## Hf2Ni on AlAs(001)
ML-r2SCAN results
interface energy: 0.32 J/m²

## hexagonal Sc₂AlB₆ (space group P6/mmm, hexagonal), (101̄0) surface plane
ML-PBEsol results
work function: 3.84 eV